# Learned estimates of DFT results for known or invented materials

compound, method, remark, interface separation energy [J/m2]
orthorhombic ZnCl2(010) on top of monoclinic AlNbO4(001), ML-r2SCAN+rVV10, this method failed a lab check, 0.54
"rhombohedral KYS2(0001) on top of cubic GeTe(110), lattice match 2", ML-r2SCAN+rVV10, this method failed a lab check, 0.26